# Properties predicted by machine learning for known or invented materials

ML-r²SCAN shifted to the HSE06 gap run on rubidium strontium vanadium oxide Rb2SrV4O12 (I-4, tetragonal) finished: ordinary refractive index at 589 nm = 1.9
ML-r²SCAN+rVV10 run on TlInICl (R3m, rhombohedral) finished: mass density = 5.5 g/cm3
ML-DFT (r2SCAN) run on Ni6RuPt5 intermetallic (Immm, orthorhombic) finished: Im ε_inter at ħω = 0.75 eV = 72
ML-DFT (r2SCAN) run on PbBe(PO4)F (Cc, monoclinic) finished: highest thickness-shear piezoelectric coupling K² = 7 %
ML-DFT (r2SCAN) run on NiPd5Te2 (Pbam) finished: volume-normalised absorption cross-section of a small spherical particle in water over 400–700 nm = 18 μm²/μm³
ML-r²SCAN+rVV10 and r²SCAN run on K2TiBr4Cl2 (I-4m2, tetragonal) finished: electron Fröhlich coupling constant = 6
ML-DFT (r2SCAN) run on BaAu5Sc2 (Immm) finished: R(633 nm) = 56 %
ML-r²SCAN+rVV10 run on Mg2Al2Se4S (P-3m1, trigonal), T/K = 300 finished: heat-capacity-weighted phonon–phonon linewidth in per cent of frequency = 2.3